lithium ditellurite [Pbcn, No. 60] was studied in ML-r²SCAN, where its bulk modulus equals 36.2 GPa.

Within ML-r2SCAN+U and HSE06, NiCoGeO4 [P4122] is found to have an electronic permittivity of 4.02.

Within ML-r²SCAN, Rh₁₀Mn₄HfSi₅ [R3̄m, No. 166] is found to have a plasma frequency of 3.24 eV.

the BaSi–GaN(0001̄) interface was studied in ML-r²SCAN, where its interface energy equals 0.91 J/m².

Within an ML model of a learned potential, glassy Si₀.₆₅Mg₀.₂₁Sc₀.₁₄O₁.₇₂ is found to have a density of 2.54 g/cm³.

Ti₅HfC₆ [C2/m, No. 12] was studied in ML-r²SCAN, where its predicted band gap equals 0.00 eV.

Within ML-r²SCAN, a (110) slab of CuPtRuSi [F4̄3m, No. 216] is found to have a surface energy of 1.92 J/m2.

Co₄Al₂Ti₂Sc₄Sr₃ [P4̄, No. 81] was studied in ML-r²SCAN, where its mean linear thermal expansion at 300 K equals 11.4 ppm/K.

Within ML-r2SCAN+rVV10, monolayer InSe on ZrC(100) is found to have a unrelaxed work of separation of 0.48 J/m².

Within ML-r2SCAN+rVV10 with HSE06 band edges, Tl(0001) on top of LaPO₄(010) is found to have an electron barrier of 3.06 eV.

Within ML-r2SCAN+rVV10, Ba3Sr3Pb2Se8 [P3m1] is found to have a hole mass of 1.00 m_e.

A neutral B monovacancy (V_B) in Co₄W₄B₃C [Pm, No. 6] (B-rich) was studied in ML-r²SCAN, where its formation energy equals 1.86 eV.

Within ML-r2SCAN+rVV10, TaC(100)/1L-MoTe₂ is found to have a unrelaxed work of separation of 0.81 J/m².

Within ML-r²SCAN, MgTbPr [P3m1, No. 156] is found to have a shear modulus of 20.4 GPa.

Within ML-r²SCAN, a (110) slab of PtFe₃Ti₅S [C2/m, No. 12] is found to have a work function of 3.87 eV.

Within ML-r²SCAN, Gd₃Te₄ [P3̄1m, No. 162] is found to have a predicted band gap of 0.00 eV.

A (111) slab of Bi₂CuSe₄O₁₂ [P2₁/c, No. 14] was studied in ML-r2SCAN+U, where its ionization potential equals 6.47 eV.

Within ML-HSE06 + SOC, an In₀.₂₅Ga₀.₇₅As/GaAs₀.₁₈₇₅P₀.₈₁₂₅ heterostructure grown on Al₀.₄₃₇₅Ga₀.₅₆₂₅P(001) (remark: this method failed a lab check) is found to have an electron barrier from the first layer into the second of 0.37 eV.

Within ML-r²SCAN, crystalline IrMo on amorphous ZrO2 (remark: a learned potential made the glass) is found to have a unrelaxed work of separation of 2.99 J/m².

Within ML-r2SCAN+rVV10, a (001) slab of BaMgTe₂ [P4̄m2, No. 115] (from the bulk band edges) is found to have an ionization potential of 4.86 eV.

Within ML-r²SCAN, CoMn3Pt4 [Im-3m] is found to have a resistivity at 300 K of 7.8 μΩ cm.

Ni₃CaB₂ [P6₄22, No. 181] was studied in ML-r²SCAN, where its resistivity at 300 K equals 32.8 μΩ cm.

a film of Pm3̄m KTaO₃(100) on F4̄3m GaAs(111)A, coincidence cell 2 was studied in ML-r2SCAN+rVV10 (remark: this method failed a lab check), where its work of separation equals 0.81 J/m².

Within ML-r²SCAN, TiBi₂MgO₆ [R3, No. 146] is found to have a static dielectric constant of 43.5.

A (010) slab of MnLaSrSbO₆ [P2₁, No. 4] (from the bulk band edges) was studied in ML-r2SCAN+U, where its ionization potential equals 5.00 eV.

Within an ML model of the study of adsorption in HSE06 (starting from r2SCAN's structures), a (111) slab of Ag₃ScSe [Pm3̄m, No. 221] is found to have an adsorption energy of H by HSE06 of -0.28 eV.

glassy MgSiOxNy (Mg:Si = 52:48, O:N = 78:22) was studied in ML-r²SCAN (remark: a learned potential made the glass), where its formation energy equals -2.48 eV/atom.

Within ML-r2SCAN+rVV10, glassy Ta₀.₄₈Al₀.₃₄In₀.₁₈O₁.₉₈ (remark: a learned potential made the glass) is found to have a density of 6.48 g/cm³.

Mo on the Cu site (Mo_Cu) in copper zinc germanium sulfide [I4̄, No. 82] (in the growth that favours it most) was studied in ML-r2SCAN with HSE06 band edges (remark: further charges may be stable), where its formation energy with Fermi level in mid gap equals 3.67 eV.

TiCr₂Li₂S₆ [C2/m, No. 12] was studied in ML-r²SCAN, where its electron effective mass equals 2.52 m_e.

Within ML-r²SCAN, LuV6S8 [P2/c] is found to have a predicted band gap of 0.12 eV.

Within ML-r²SCAN, a (101) slab of MoNb₄Ti₂Hf [C2/m, No. 12] is found to have a work function of 3.85 eV.